Estimated by a model fitted to DFT

bixbyite In2O3 (space group Ia-3), N occupying one O site as a nearest neighbour of a single Ta atom replacing In
functional: ML-HSE06
binding energy (attraction positive) for N_O(+4) + Ta_In(+2) → N_O–Ta_In(+6): -2.36 eV

zinc-blende InP, C on P's site next to F on P's site
functional: ML-HSE06
fixed-charge binding energy for C_P(-1) + F_P(+2) → C_P–F_P(+1): 0.71 eV

monoclinic ZrO2 (space group P21/c), Li_Zr-Co_i pair
functional: ML-estimated HSE06
binding energy associated with Li_Zr(-3) + Co_i(+1) → Li_Zr–Co_i(-2): 1.56 eV

diamond, substitutional Ba on the C site as a nearest neighbour of Se substituting for C
functional: ML-estimated HSE06
remark: shallow levels aren't counted
transition level for +2/+1 relative to the VBM: 0.86 eV

diamond-cubic Ge (space group Fd-3m), complex of Se on the Ge site and interstitial Li
functional: ML-estimated HSE06
remark: shallow levels aren't counted
transition level above valence band (+3/+1): 0.39 eV

polar orthorhombic HfO2, single Ta atom replacing Hf directly beside a single Li atom replacing Hf
functional: surrogate HSE06
remark: shallow levels aren't counted
+1/0 level relative to the VBM: 1.04 eV

ZnTe (space group F-43m), vanadium migration by the interstitial mechanism, zinc-blende, charge +3
functional: surrogate r²SCAN
migration barrier: 1.24 eV

β-Si3N4, nearest-neighbour pair of the S-on-N substitution and an extra O atom between lattice sites
functional: ML-estimated HSE06
association energy for S_N(+1) + O_i(0) → S_N–O_i(+1): 0.83 eV

ceria (CeO2) (space group Fm-3m), interstitial chromium beside chlorine substituting for oxygen
functional: estimated HSE06
binding energy (attraction positive) for Cl_O(+1) + Cr_i(+1) → Cl_O–Cr_i(+2): 0.13 eV

wurtzite GaN, Ti in place of one Ga atom beside a Cd_Ga substitution
functional: ML-HSE06
fixed-charge binding energy for Cd_Ga(-1) + Ti_Ga(+1) → Cd_Ga–Ti_Ga(0): 0.66 eV

zinc-blende GaSb, interstitial Si, q = 0
functional: ML-predicted r2SCAN
migration barrier: 0.57 eV

rutile TiO2, 1NN complex of Nb at a site normally held by Ti with one Sc atom in place of a host Ti atom
functional: estimated HSE06
binding energy (positive if they attract) (Nb_Ti(+1) + Sc_Ti(+1) → Nb_Ti–Sc_Ti(+2)): 0.03 eV

β-Ga2O3, Lu_Ga-O_Ga pair
functional: estimated HSE06
remark: shallow levels aren't counted
+1/0 thermodynamic level (from VBM): 2.34 eV

wurtzite AlN (space group P63mc), substitutional manganese on the aluminum sublattice next to a missing nitrogen atom
functional: ML-HSE06
remark: shallow levels aren't counted
thermodynamic charge transition level (+3/+2) from the valence band: 0.49 eV

zircon-type ZrSiO4, Zn_Si substitutional defect directly beside C at a site normally held by O
functional: surrogate HSE06
remark: shallow levels aren't counted
thermodynamic charge transition level (+1/0) from the valence band: 3.31 eV

h-BN (space group P63/mmc), nearest-neighbor pair of Zn in place of one B atom and Sn replacing a B atom
functional: estimated HSE06
remark: shallow levels aren't counted
0/-2 thermodynamic level below the CBM: 1.28 eV

zinc-blende ZnS, Ga-on-Zn substitution and the Zn monovacancy on neighbouring sites
functional: ML-predicted HSE06
binding energy at E_F = the valence band's top: 0.16 eV

Si, substitutional C complexed with an interstitial vanadium atom
functional: ML-predicted hybrid DFT (HSE06)
remark: shallow levels aren't counted
transition level above valence band (+2/+1): 0.32 eV

4H-SiC, Se at a site normally held by Si as a nearest neighbour of an extra Mn atom between lattice sites
functional: estimated HSE06
remark: shallow levels aren't counted
CBM-referenced depth of ε(+2/+1): 1.83 eV

Hf0.5Zr0.5O2 in hafnia's polar orthorhombic form, with Hf and Zr in alternate (001) planes, Al on Hf's site next to Na on Hf's site
functional: ML-predicted HSE06
binding energy (positive if they attract) (Fermi level at mid-gap): -0.05 eV

GaP (space group F-43m), Ru interstitial with charge +1, zinc-blende
functional: ML-HSE06
migration barrier: 0.87 eV

SnO2, interstitially diffusing Br in charge state -1, rutile
functional: surrogate r2SCAN
migration barrier: 0.42 eV

WS2 (space group P63/mmc), Ge migration by the interstitial mechanism, bulk 2H, charge 0
functional: estimated r2SCAN
migration energy: 0.87 eV

wurtzite ZnO, nearest-neighbor pair of a P_O substitution and silver replacing a zinc atom
functional: ML-predicted HSE06
binding energy (positive if they attract) (Ag_Zn(+1) + P_O(+3) → Ag_Zn–P_O(+4)): 3.02 eV